Surrogate-model predictions

Task: estimate the estimated HSE result for a Na–Zn defect pair (Na_i–Zn_Si) in diamond cubic silicon (space group Fd-3m) (remark: shallow levels aren't counted).
Answer: transition level ε(0/-1) measured from the VBM 0.26 eV

Q: What does ML-estimated HSE give for a Mn–Ge defect pair (MnGa–GeGa) in wurtzite gallium nitride?
A: The binding energy (neutral pair from neutral constituents, positive means attraction) is 2.12 eV.

Task: estimate the ML-r²SCAN result for the N–vacancy pair moving on the O sublattice in monoclinic hafnia (space group P2_1/c) (+3 charge state).
Answer: migration barrier 1.93 eV

Task: estimate the surrogate HSE result for a F–C defect pair (FC–CSi) in 3C-silicon carbide.
Answer: binding energy ((C_Si-F_C)[+1] from C_Si[0] + F_C[+1], positive means attraction) 1.68 eV

Q: What does surrogate HSE give for a Re–P defect pair (ReSi–PSi) in alpha-quartz silica (space group P3_221)?
A: The binding energy ((P_Si-Re_Si)[-1] from P_Si[-1] + Re_Si[0], positive means attraction) is 1.39 eV.

Task: estimate the ML-estimated HSE result for a Sr–Sb defect pair (SrAl–SbAl) in theta-aluminum oxide.
Answer: binding energy (Fermi level at the conduction band minimum, positive means attraction) -0.36 eV

Q: What does ML-HSE give for a K–Sr defect pair (K_i–Sr_In) in bixbyite indium(III) oxide (space group Ia-3)?
A: The binding energy ((Sr_In-K_i)[0] from Sr_In[-1] + K_i[+1], positive means attraction) is 0.54 eV.

Q: What does ML-estimated HSE give for As on Ga's site next to interstitial O in β-Ga2O3 (space group C2/m) (remark: shallow levels aren't counted)?
A: The transition level ε(+2/0) measured from the VBM is 2.07 eV.

Q: What does surrogate HSE give for a P–Mg defect pair (PO–MgZr) in ordered Hf0.5Zr0.5O2 (space group Pc) (ordered arrangement of the alloy atoms) (remark: shallow levels aren't counted)?
A: The transition level ε(+3/+1) measured down from the CBM is 2.91 eV.

Q: What does estimated HSE give for Ba on Zr's site next to Re on Zr's site in monoclinic ZrO2 (space group P21/c)?
A: The binding energy ((Ba_Zr-Re_Zr)[-1] from Ba_Zr[-2] + Re_Zr[+1], positive means attraction) is 0.69 eV.

Task: estimate the ML-HSE result for K on B's site next to Sc on B's site in h-BN (space group P63/mmc) (remark: shallow levels aren't counted).
Answer: transition level ε(0/-1) measured down from the CBM 2.96 eV

Task: estimate the ML-predicted HSE result for a H–C defect pair (H_i–C_Ge) in zincblende Si0.5Ge0.5 (ordered arrangement of the alloy atoms).
Answer: binding energy ((C_Ge-H_i)[-1] from C_Ge[0] + H_i[-1], positive means attraction) 0.95 eV